# Output of a DFT surrogate for materials that may not exist (not simulated directly)

PrOs2O2 [I4/mmm] by ML-r2SCAN → phonon-limited resistivity at 300 K 25.8 μΩ cm
junction between HgCdS (Hg content 6.25%) and In0.6875Al0.3125As0.75Sb0.25, (001) orientation, at the in-plane lattice constant of InP0.75Sb0.25 by ML-HSE06+SOC (remark: this method failed a lab check) → hole barrier from the first layer into the second -1.31 eV
CdHg3O4 (cadmium mercury oxide) [#186] by ML-r²SCAN+rVV10 → mean lattice thermal conductivity with one isotope of each element at 300 K by the Boltzmann equation in r2SCAN 1.08 W/(m K)
MgBeTe2 (magnesium beryllium telluride) [#160] by ML-HSE06 → electronic permittivity 5.94
Zr3CBi [Cmmm] by ML-r2SCAN → shear modulus 57 GPa
BaSrPdIn [R3m], (01-18) surface by ML-r²SCAN+rVV10 → work function 2.73 eV
Tl2BeSnF6 (thallium beryllium tin fluoride) [#8] by ML-r2SCAN → bulk modulus 22.6 GPa
YAl7N8 [Cm], O on N's site by ML-r²SCAN with HSE06 band edges (remark: further charges may be stable) → transition level above valence band (+1/0) 4.25 eV
ZrMnGe4O8 [#135] by ML-r2SCAN → static dielectric constant 14.6
Cmc21 SrBi2Ta2O9(110) on Cmcm InBr(010) by ML-r²SCAN+rVV10 with HSE06 band edges → valence offset (film less substrate) -2.94 eV
V3Ir/H-terminated diamond (001) by ML-r2SCAN → interface energy 3.26 J/m²
Sc2AuSi3 (scandium gold silicide) [#69] by ML-r2SCAN → formation energy -0.65 eV/atom
monolayer antimonene on Mo(100) by ML-r²SCAN+rVV10 with HSE06 band edges (remark: this method failed a lab check) → electron barrier 1.09 eV
TiTe/Ge (001) by ML-r²SCAN with HSE06 band edges (remark: this method failed a lab check) → electron barrier 0.51 eV
amorphous HfO2/crystalline Cd interface by ML-r2SCAN (remark: a learned potential made the glass; this method failed a lab check) → effective work function 3.98 eV
Tl2MgMnO6 [P63/m] by ML-r2SCAN (remark: without LO-TO splitting) → highest zone-center phonon frequency 662 cm-1
CoNiGa8 intermetallic [#123], (100) surface plane by ML-r2SCAN → work function 4.39 eV
Sr3La2Br11 (strontium lanthanum bromide) [#5] by ML-r²SCAN+rVV10 (remark: without LO-TO splitting) → highest zone-center phonon frequency 172 cm-1
Li3Zr2Ga18Co9 [Fmmm], (111) surface by ML-r²SCAN+rVV10 → work function 4.09 eV
Si16H10BrNO2 [#2] by ML-r²SCAN+rVV10 → hole mass 1.74 m_e
LiCdPS4 [#82], single Cd ↔ Li site swap, charge: 0 by ML-r²SCAN+rVV10 → energy to exchange two nearby atoms 0.55 eV
amorphous SiO2/HfO2 stack with an oxide layer whose cations are 75% rubidium and 25% dysprosium by ML-r2SCAN (remark: a learned potential made the glass; this method failed a lab check; the HfO2 is largely crystalline) → threshold shift -1.717 V
Ba2DyAlS5 (barium dysprosium aluminum sulfide) [#36], (130) surface plane, from the bulk band edges by ML-r²SCAN+rVV10 (remark: 4f levels left out) → ionization energy 5.32 eV
MgBe2Al4Ga2Te12 [#20] by ML-r²SCANh (remark: without LO-TO splitting) → highest zone-center phonon frequency 450 cm-1